Compound & Space group & System & Theory & Remark & Result \\
\hline
Sr$_4$Nb$_2$O$_9$ & P6$_3$/m & - & ML-DFT-r2SCAN & - & mean electron effective mass 2.72 m_e \\
Ba$_2$CuS$_3$ & Cmcm & - & ML-DFT-r2SCAN & - & plasma frequency 1.54 eV \\
TiSb2 on GaN(000-1) & - & - & ML-r2SCAN with HSE06 band edges & this method failed a lab check & electron barrier 0.49 eV \\
WSi$_2$N$_4$ monolayer contacted by niobium(110) & - & - & ML-r2SCAN+rVV10 with HSE06 band edges & this method failed a lab check & electron barrier 0.53 eV \\
a-Ta$_{20.4}$Ge$_{9.8}$Al$_{4.9}$O$_{38.9}$N$_{26}$ & - & - & ML-DFT-r2SCAN & a learned potential made the glass & formation energy -1.95 eV/atom \\
SnGeSe2S2 & Pc & - & ML-r2SCAN+rVV10 & - & mean linear thermal expansion at 300 K 11.7 ppm/K \\
AuZn(111)/lanthanum copper oxyselenide (101) junction & - & - & ML-r2SCAN+rVV10 & this method failed a lab check & work of separation 1.27 J/m² \\
Fr6LaSb3 & P-1 & - & ML-r2SCAN+rVV10 & - & shear modulus 5.4 GPa \\
GeSn (Sn fraction 0.125)/GaAsSb (Sb fraction 0.25) interface (substrate: Si$_{0.5}$Ge$_{0.5}$(001)) & - & - & ML-HSE06 with spin–orbit coupling & this method failed a lab check & hole barrier from the first layer into the second 0.48 eV \\
aluminum chromate (Al$_2$Cr$_3$O$_{12}$) & P2$_1$/c & V$_\text{O}^{0}$ center, under oxygen-rich conditions & ML-r2SCAN+U & - & formation energy 2.50 eV \\
cadmium selenide (000$\bar{1}$) with a tin overlayer & - & - & ML-DFT-r2SCAN & - & interface energy 0.25 J/m² \\
sodium yttrium diphosphate & P2$_{1}$/m & - & ML-DFT-r2SCAN & - & electronic permittivity 2.52 \\
Ba$_6$CdH$_{12}$C$_6$O$_6$ & P2$_1$/c & - & ML-r2SCAN+rVV10 & - & bulk modulus 43.4 GPa \\
Y$_5$Ga$_2$Fe$_3$Ge$_8$ & Ibam & V$_\text{Y}$ migration, path: the easiest & ML-r2SCAN on a learned potential's paths & - & migration barrier 2.00 eV \\
I4/mmm Sr4P2O(001) on P42/mnm TiO2(101) & - & - & ML-r2SCAN+rVV10 with HSE06 band edges & - & valence offset (film less substrate) 2.26 eV \\
Al$_4$Si$_3$Ag$_8$ & P$\bar{3}$1m & - & ML-r2SCAN, quasi-harmonic to first order & - & mean linear thermal expansion at 300 K by r2SCAN 19.0 10⁻⁶/K \\